Note: every value here is a machine-learned estimate of the named method's result; none was calculated or measured. Some random noise has been added.

Next is Bi(0001)/W-ended WC(0001) (tungsten carbide structure) with an amount of C equivalent to 0.86 ML between film and substrate (remark: not checked against measurements), where ML-predicted r2SCAN puts the work of adhesion (energy per area to part the interface into relaxed surfaces, leaving the impurity where the energy is lower) at about 1.2 J/m².
Turning to a single N interstitial at the plane of contact between RhSb (relaxed from COD 9009911) and Si(001) (remark: an idealized interface), the ML-predicted r2SCAN segregation energy (best interface site versus semiconductor bulk, negative values favour pile-up) amounts to about -2.27 eV.
If ML-predicted r2SCAN is used for interstitial Pd where Nb3In meets Si(111) (remark: an idealized interface), the resulting segregation energy (energy change on moving the dopant from inside the semiconductor to its most stable interface site) is -1.7 eV.
Evaluating the neutral binding energy (referenced to the two isolated neutral defects, positive if pairing is favoured) for the 1NN complex of the V_C defect with As occupying one C site in SiC (P63mc) with ML-predicted HSE06 gives about 2.1 eV.
Estimated complex binding energy (sum of the two neutral formation energies minus that of the neutral pair) for a defect pair in SiGe with the Ta_Ge substitutional defect next to one F atom in place of a host Si atom (ML-predicted HSE06): 2.38 eV.
Using ML-predicted r2SCAN, we find that the segregation energy (best interface site versus semiconductor bulk, negative values favour pile-up) for one Na atom in an interstitial position sitting between the In film and the Ge(111) surface (remark: an idealized interface) is about -1.1 eV.
Estimated segregation energy (energy change on moving the dopant from inside the semiconductor to its most stable interface site) for a single Ru interstitial in the interfacial region of CuZn/Si(111) (remark: an idealized interface) (ML-predicted r2SCAN): -1.7 eV.
ML-predicted r2SCAN predicts the best-site segregation energy for Cr at an interstitial site at the TiPt3/Si(110) interface (remark: an idealized interface) to be -2.1 eV.
System: an interface between ScNi and Si(001) containing the Al-on-Si substitution (remark: an idealized interface); functional: ML-predicted r2SCAN; segregation energy per dopant atom: -0.95 eV.
If ML-predicted r2SCAN is used for rutile-type IrO2(110) coated with Au(111), with S at a dose of 4.2e14 cm^-2 at the boundary (remark: not checked against measurements), the resulting film-substrate work of separation (including relaxation, with the impurity remaining on the surface where it is more stable) is 0.60 J/m2.
Next is the Au(111)/IrO2(110) (rutile structure) boundary decorated with 13.3 atoms of P per square nanometre (remark: this method has passed no lab check, and failed one on pairs that react), where ML-predicted r2SCAN+rVV10 puts the interfacial work of separation (both surfaces relaxed, impurity retained by the one that binds it more strongly) at 1.6 J/m2.
For the energy of segregation (dopant at the optimal interface site minus dopant in the semiconductor) of C substituting for Si where CaGe meets Si(110) (remark: an idealized interface), ML-predicted r2SCAN yields -0.4 eV.
The segregation energy per atom (most stable interface position minus a position inside the semiconductor) for S on a host lattice site at the buried interface of RhGa-covered Si(001) (remark: an idealized interface), according to ML-predicted r2SCAN, is -2.4 eV.
Density functional theory with ML-predicted r2SCAN+rVV10 puts the relaxed separation work (lower of the values for leaving the impurity on the film or on the substrate) for Tl(0001) on B-ended CuAl2-type W2B(001) with 9.7 atoms of H per square nanometre where the two meet (remark: this method has passed no lab check, and failed one on pairs that react) at 1.0 J/m².
[ML-predicted r2SCAN] The interface segregation energy (referenced to the dopant inside the semiconductor, negative if the best interface site attracts it) for In at a site normally held by Si at the interface of Ta2C (relaxed from COD 8101059) on Si(001) (remark: an idealized interface) is -1.2 eV.
